Estimates from a network trained on simulations for possibly hypothetical materials (not calculations):

hexagonal AcGe2 in P6/mmm, no. 191
functional: ML-DFT (r2SCAN)
formation energy: -0.7 eV/atom

triclinic SrAs2F12 in P-1, no. 2
functional: ML-HSE06+D3
formation energy: -2.7 eV/atom

Y2MnBBi in Cmmm
functional: ML-r2SCAN+rVV10
formation energy: -0.6 eV/atom

monoclinic MnSb4As3RuRh6 in P21/c, no. 14
functional: ML-r2SCAN+rVV10
formation energy: -0.5 eV/atom

Ti3O3N2 in Fmm2
functional: ML-r2SCANh
formation energy: -2.6 eV/atom

orthorhombic (BF3)(PF3) in Pna21, no. 33
functional: ML-r2SCAN+rVV10
formation energy: -2.8 eV/atom

monoclinic KNb(PO4)2 in C2/c, no. 15
functional: ML-DFT (r2SCAN)
formation energy: -2.6 eV/atom

triclinic BaCaMn2Co2Ge2O12 in P-1, no. 2
functional: ML-r2SCAN+U+rVV10
formation energy: -2.1 eV/atom

trigonal Nd14ScBi8O16 in P-3m1, no. 164
functional: ML-DFT (r2SCAN)
formation energy: -2.8 eV/atom

MnAl15Zn3Ga3Rh22 in P-1
functional: ML-DFT (r2SCAN)
formation energy: -1.0 eV/atom

triclinic MgCd3Zn8Te12 in P1, no. 1
functional: ML-HSEsol
formation energy: -0.6 eV/atom

monoclinic ThZrV4Sn2N12 in Cc, no. 9
functional: ML-r2SCAN+rVV10
formation energy: -0.9 eV/atom

monoclinic Nb16Fe4Pt15Au5 in C2/m, no. 12
functional: ML-DFT (r2SCAN)
formation energy: -0.5 eV/atom

cubic CsMn2Be4B3O12 in I-43m, no. 217
functional: ML-r2SCANh
formation energy: -2.6 eV/atom

cubic CdIn2O4 in Fd-3m, no. 227
functional: ML-r2SCANh
formation energy: -1.7 eV/atom

tetragonal Ir4Au3In in P4/mmm, no. 123
functional: ML-DFT (r2SCAN)
formation energy: 0.1 eV/atom